Machine-learning estimates, not calculations

compound  functional  remark  work of separation [J/m²]
bcc Na (111)/cubic GeTe (110)  ML-estimated r²SCAN+rVV10  this method failed a lab check: work of separation  0.9
spinel ZnAl<sub>2</sub>S<sub>4</sub> (110)/cubic ZrO<sub>2</sub> (110)  ML-estimated r²SCAN+rVV10  -  0.9
P63/mmc ZrNi3(10-10) on Pmn21 WTe2(001)  ML-estimated r²SCAN+rVV10  -  1.4
D0a TaNi<sub>3</sub> (010)/tetragonal Ir<sub>3</sub>Si (101)  ML-estimated r²SCAN+rVV10  -  5.3
hexagonal YGa<sub>2</sub> (10-11)/hexagonal InN (11-20)  ML-estimated r²SCAN+rVV10  this method failed a lab check: work of separation  1.9
I-42m V3S(101) on Pm-3m Ti3AlC(110)  ML-estimated r²SCAN+rVV10  -  4
tetragonal MnIr (101)/cubic ZrRh<sub>3</sub> (100)  ML-estimated r²SCAN+rVV10  -  4.7
C15 PrMg<sub>2</sub> (111)/C15 ZrW<sub>2</sub> (111)  ML-estimated r²SCAN+rVV10  -  3.3
tetragonal MoSi<sub>2</sub> (001)/tetragonal MgH<sub>2</sub> (101)  ML-estimated r²SCAN+rVV10  this method failed a lab check: work of separation  1.4
P6/mmm NbB2(0001) on Pm-3m Pd3Sn(111)  ML-estimated r²SCAN+rVV10  -  4.2
Cmcm Pd3S(001) on P4/nmm SmSF(001)  ML-estimated r²SCAN+rVV10  this method failed a lab check: work of separation  1.2
α-Pt<sub>2</sub>Si (101)/cubic SrMg (100)  ML-estimated r²SCAN+rVV10  -  2.8
I41/amd Sn(100) on Pnnm CrB4(101)  ML-estimated r²SCAN+rVV10  -  1.8
fcc Co (100)/trigonal HfTe<sub>2</sub> (0001)  ML-estimated r²SCAN+rVV10  -  1
B20 PdGa (110)/hexagonal NbN (10-12)  ML-estimated r²SCAN+rVV10  -  3.3
antifluorite Na<sub>2</sub>Te (110)/tetragonal GeO<sub>2</sub> (110)  ML-estimated r²SCAN+rVV10  -  0.7
L12 Ni<sub>3</sub>Si (111)/cubic BaF<sub>2</sub> (110)  ML-estimated r²SCAN+rVV10  this method failed a lab check: work of separation  0.5
tetragonal MoSi<sub>2</sub> (001)/cubic YB<sub>12</sub> (110)  ML-estimated r²SCAN+rVV10  -  3.1
R-3m Sb2Te3(0001) on P-3m1 CaMg2As2(0001)  ML-estimated r²SCAN+rVV10  -  0.5
Pm-3n V3Ge(111) on P63mc PbI2(0001)  ML-estimated r²SCAN+rVV10  this method failed a lab check: work of separation  1
hexagonal LiPd (10-10)/chalcopyrite CuAlTe<sub>2</sub> (110)  ML-estimated r²SCAN+rVV10  this method failed a lab check: work of separation  1.6
B-terminated NbB<sub>2</sub> (0001) covered by Sr (001)  ML-estimated r²SCAN+rVV10  this method has passed no lab check, and failed one on pairs that react  2.6
Pm-3m HoTl(110) on P42/mnm MgH2(110)  ML-estimated r²SCAN+rVV10  this method failed a lab check: work of separation  1.1
fcc Ag (110)/cubic ScPt<sub>3</sub> (110)  ML-estimated r²SCAN+rVV10  -  3.7